Surrogate-model predictions

Calculations on the (010) surface of Y2Mo2O9 (P21/c) with ML-r²SCAN+U yield an E_surf of 0.55 J m-2.
Calculations on VSn2 on InAlAs2(001) with ML-r²SCAN with HSE06 band edges (remark: this method failed a lab check) yield an n-SBH of 0.66 eV.
With ML-r²SCAN+rVV10 with HSE06 band edges, we obtain for C2/m As2Te3(001) on Pn-3m Cu2O(110) a valence band offset E_v(As2Te3) − E_v(Cu2O) of 0.29 eV.
Calculations on the In0.125Al0.625Ga0.25N/In0.1875Al0.5Ga0.3125N heterojunction, strained to GaN (0001) with ML-HSE06 + spin-orbit coupling (remark: this method failed a lab check) yield a conduction band offset E_c(In0.1875Al0.5Ga0.3125N) − E_c(In0.125Al0.625Ga0.25N) of -0.31 eV.
With ML-r²SCAN+rVV10 with HSE06 band edges, we obtain for P4/mmm MnAl(201) on P63mc AlN(11-20) (remark: this method failed a lab check) an n-SBH of 2.69 eV.
With ML-DFT (r2SCAN), we obtain for amorphous Fe79B9C7Cr5 (remark: a learned potential made the glass; the modulus is about 15% above a fully relaxed glass's) a Young's modulus E of 159 GPa.
With ML-DFT (r2SCAN), we obtain for a dilute Sn impurity in hexagonal indium (In) (P63/mmc, #194) a solution energy relative to the elemental solute of 0.42 eV.
Calculations on orthorhombic RaLaAuS3 (Cmcm, #63) with ML-r²SCAN+rVV10 yield an effective mass of holes of 1.02 m0.
With ML-r²SCAN+rVV10, we obtain for Nb4AlC3(0001)/ZrRh3(110) (remark: this method failed a lab check) a work of separation of 5.05 J m-2.
Calculations on LiBaB9O15 (R3c) with ML-DFT (r2SCAN) yield an effective mass of holes of 15.9 m0.
With ML-DFT (r2SCAN), we obtain for Hf2Ni on InP(110) an interfacial energy per unit area (γ_int) of -0.53 J m-2.
With ML-DFT (r2SCAN), we obtain for KBaTiTaO6 (R3m) a bulk elastic modulus of 135 GPa.
With ML-DFT (r2SCAN), we obtain for rhenium in titanium at 550 K a ΔG_seg at grain boundaries of -0.44 eV.
With ML-DFT (r2SCAN), we obtain for the (101) surface of Pr3AlC (C222) an E_surf of 0.91 J m-2.
With ML-DFT (r2SCAN), we obtain for Sc12As4PN3 (P3m1) an electrical resistivity at 300 K of 82 μΩ-cm.
With ML-r²SCAN+rVV10 with HSE06 band edges, we obtain for an InGaP2(001) [zincblende (100)]/tetragonal ZrO2(001) heterostructure a valence band offset E_v(InGaP2) − E_v(ZrO2) of 4.08 eV.